formula  space group  theory  position of the reflectivity dip [nm]
ScTaTi4V2Cr6  Pmm2  ML-r²SCAN  512
ScMg3Ni4  P4/mmm  ML-r²SCAN  450
Mg6Nb5As  Immm  ML-r²SCAN  479
MnCu4Au  F-43m  ML-r²SCAN  612
TiTaNbRh  F-43m  ML-r²SCAN  532
YSc2S4  Cmcm  ML-r²SCAN  668
SrLaZn2  P4/mmm  ML-r²SCAN  681
La2SeF  P-6  ML-r²SCAN  441
Sc6TcAs2Se3  C2/m  ML-r²SCAN  572
Zr2Pt3Ir3  Pmmm  ML-r²SCAN  622
Hf4ScNi4Ir3Rh4  Pm  ML-r²SCAN  498
Mg4Sc3Ge4W3  I-4m2  ML-r²SCAN  521
Ba7Zn2Ga5Ge3Pt18  R-3m  ML-r²SCAN  516
MgZrAg2Al2  P-3m1  ML-r²SCAN  520
SrIrCr3  I4mm  ML-r²SCAN  472
YNi4P3  P4/mmm  ML-r²SCAN  585